Estimated by a model fitted to DFT

Calculations on Be on Hf's site next to interstitial F in monoclinic HfO2 (P21/c) with ML-predicted HSE06 yield a binding energy E$_{b}$ (energy cost of separating the pair) for (Be$_{Hf}$-F$_{i}$)$^{1-}$ from Be$_{Hf}^{0}$ + F$_{i}^{1-}$ of 1.98 eV.

Calculations on the Au$_{C}$–Ge$_{Si}$ center in 4H-silicon carbide with ML-HSE06 yield a binding energy E$_{b}$ (energy cost of separating the pair) for (Au$_{C}$-Ge$_{Si}$)$^{0}$ from Au$_{C}^{0}$ + Ge$_{Si}^{0}$ of 0.21 eV.

Calculations on the Ti$_{Si}$–C$_{i}$ center in c-silicon with ML-estimated HSE06 yield a binding energy E$_{b}$ (energy cost of separating the pair) for (Ti$_{Si}$-C$_{i}$)$^{1+}$ from Ti$_{Si}^{0}$ + C$_{i}^{1+}$ of 0.7 eV.